# Machine-learning estimates for possibly hypothetical materials (not first-principles results)

With ML-r2SCAN with HSE06's shift, we obtain for amorphous Si0.84Hf0.16O0.839N0.774 (remark: a learned potential made the glass; this method failed a lab check) a predicted Tauc gap of 4.21 eV.
With ML-r2SCAN with HSE06's shift, we obtain for amorphous (Ta2O5)0.448(Al2O3)0.276(HfO2)0.276 (remark: a learned potential made the glass; this method failed a lab check) a predicted Tauc gap of 4.86 eV.
Calculations on amorphous (Ta2O5)0.76(Al2O3)0.163(ZrO2)0.077 with ML-r2SCAN with HSE06's shift (remark: a learned potential made the glass; this method failed a lab check) yield a predicted Tauc gap of 4.74 eV.
Calculations on amorphous (Al2O3)0.475(Li2O)0.22(TiO2)0.305 with ML-r2SCAN with HSE06's shift (remark: a learned potential made the glass; this method failed a lab check) yield a predicted Tauc gap of 4.57 eV.
Calculations on amorphous (GeO2)0.485(TiO2)0.268(ZrO2)0.216(Sc2O3)0.031 with ML-r2SCAN with HSE06's shift (remark: a learned potential made the glass; this method failed a lab check) yield a predicted Tauc gap of 4.57 eV.
Calculations on amorphous Ta0.51Si0.49O0.734N1.014 with ML-r2SCAN with HSE06's shift (remark: a learned potential made the glass; this method failed a lab check) yield a predicted Tauc gap of 3.34 eV.
Calculations on amorphous Fe57Zr22Si21 oxide with ML-r2SCAN with HSE06's shift (remark: a learned potential made the glass; this method failed a lab check) yield a predicted Tauc gap of 4.28 eV.
With ML-r2SCAN with HSE06's shift, we obtain for amorphous La67Si33 oxynitride with 11% N (remark: a learned potential made the glass; this method failed a lab check) a predicted Tauc gap of 4.47 eV.
Calculations on amorphous (B2O3)0.31(SiO2)0.592(La2O3)0.099 with ML-r2SCAN with HSE06's shift (remark: a learned potential made the glass; this method failed a lab check) yield a predicted Tauc gap of 6.74 eV.
Calculations on amorphous Hf0.67Nb0.33O1.367N0.532 with ML-r2SCAN with HSE06's shift (remark: a learned potential made the glass; this method failed a lab check) yield a predicted Tauc gap of 3.30 eV.
Calculations on amorphous GeO₂-ZrO₂-Na₂O (molar ratio 49:46.9:4.2) with ML-r2SCAN with HSE06's shift (remark: a learned potential made the glass; this method failed a lab check) yield a predicted Tauc gap of 5.16 eV.
Calculations on amorphous Y60Ge23Ni17 oxide with ML-r2SCAN with HSE06's shift (remark: a learned potential made the glass; this method failed a lab check) yield a predicted Tauc gap of 4.76 eV.
With ML-r2SCAN with HSE06's shift, we obtain for amorphous Si29Te71 (at.%) (remark: a learned potential made the glass; this method failed a lab check) a predicted Tauc gap of 1.12 eV.
With ML-r2SCAN with HSE06's shift, we obtain for amorphous Sn53Ge23Ga21Al3 oxide (remark: a learned potential made the glass; this method failed a lab check) a predicted Tauc gap of 2.65 eV.
Calculations on amorphous (SiO2)0.398(TeO2)0.357(ZnO)0.224(P2O5)0.02 with ML-r2SCAN with HSE06's shift (remark: a learned potential made the glass; this method failed a lab check) yield a predicted Tauc gap of 4.05 eV.
Calculations on amorphous Zr41Si35Te24 (at.%) with ML-r2SCAN with HSE06's shift (remark: a learned potential made the glass; this method failed a lab check) yield a predicted Tauc gap of 2.06 eV.
With ML-r2SCAN with HSE06's shift, we obtain for amorphous (Ta2O5)0.639(SiO2)0.262(TiO2)0.098 (remark: a learned potential made the glass; this method failed a lab check) a predicted Tauc gap of 4.67 eV.
Calculations on amorphous Ti40Bi38La22 oxide with ML-r2SCAN with HSE06's shift (remark: a learned potential made the glass; this method failed a lab check) yield a predicted Tauc gap of 3.67 eV.
Calculations on amorphous Al37Ta33Nb30 oxide with ML-r2SCAN with HSE06's shift (remark: a learned potential made the glass; this method failed a lab check) yield a predicted Tauc gap of 4.45 eV.
Calculations on amorphous (TiO2)0.65(SiO2)0.35 with ML-r2SCAN with HSE06's shift (remark: a learned potential made the glass; this method failed a lab check) yield a predicted Tauc gap of 4.31 eV.
With ML-r2SCAN with HSE06's shift, we obtain for amorphous (HfO2)0.667(Y2O3)0.333 (remark: a learned potential made the glass; this method failed a lab check) a predicted Tauc gap of 5.49 eV.
With ML-r2SCAN with HSE06's shift, we obtain for amorphous (Bi2O3)0.613(PbO)0.387 (remark: a learned potential made the glass; this method failed a lab check) a predicted Tauc gap of 2.86 eV.
Calculations on amorphous (La2O3)0.493(ZrO2)0.418(TeO2)0.09 with ML-r2SCAN with HSE06's shift (remark: a learned potential made the glass; this method failed a lab check) yield a predicted Tauc gap of 4.54 eV.
Calculations on amorphous (Al2O3)0.78(Sc2O3)0.22 with ML-r2SCAN with HSE06's shift (remark: a learned potential made the glass; this method failed a lab check) yield a predicted Tauc gap of 5.93 eV.
With ML-r2SCAN with HSE06's shift, we obtain for amorphous (HfO2)0.557(La2O3)0.139(Ta2O5)0.127(ZrO2)0.177 (remark: a learned potential made the glass; this method failed a lab check) a predicted Tauc gap of 5.09 eV.
With ML-r2SCAN with HSE06's shift, we obtain for amorphous In15W6Se79 (at.%) (remark: a learned potential made the glass; this method failed a lab check) a predicted Tauc gap of 1.27 eV.
Calculations on amorphous Li30Ge19Si25As26 (at.%) with ML-r2SCAN with HSE06's shift (remark: a learned potential made the glass; this method failed a lab check) yield a predicted Tauc gap of 1.41 eV.
Calculations on amorphous Ga7Te80Se13 (at.%) with ML-r2SCAN with HSE06's shift (remark: a learned potential made the glass; this method failed a lab check) yield a predicted Tauc gap of 0.57 eV.
With ML-r2SCAN with HSE06's shift, we obtain for amorphous (GeO2)0.615(MgO)0.268(P2O5)0.117 (remark: a learned potential made the glass; this method failed a lab check) a predicted Tauc gap of 4.81 eV.
With ML-r2SCAN with HSE06's shift, we obtain for amorphous (Y2O3)0.266(HfO2)0.494(TeO2)0.241 (remark: a learned potential made the glass; this method failed a lab check) a predicted Tauc gap of 4.22 eV.
With ML-r2SCAN with HSE06's shift, we obtain for amorphous Ge70C5As7Se18 (remark: a learned potential made the glass; this method failed a lab check) a predicted Tauc gap of 0.50 eV.
Calculations on amorphous Ti68Y23La9 oxide with ML-r2SCAN with HSE06's shift (remark: a learned potential made the glass; this method failed a lab check) yield a predicted Tauc gap of 4.25 eV.